Machine-learning estimates, not calculations

{"formula": "InGaZnO₄", "sg": "P2/m", "case": "Si–Co complex (Si(Ga)–Coᵢ), long-range-ordered alloy", "xc": "surrogate DFT-HSE06", "binding energy Eb (energy released on pairing) for Fermi level at the valence band maximum [eV]": -1}
{"formula": "monoclinic ZrO2", "sg": "P21/c", "case": "Ga on O's site next to interstitial O", "xc": "ML-predicted DFT-HSE06", "remark": "shallow levels aren't counted", "trap level Et − Ev (3-/4-) [eV]": 4.76}